crystal, symmetry, theory, hole mass (in the ab plane) [m_e]
GdBiO2Br2, "P4mm, tetragonal", ML-r2SCAN+rVV10, 1.19
ZnSiSe, "R-3m, rhombohedral", ML-r2SCAN+rVV10, 0.57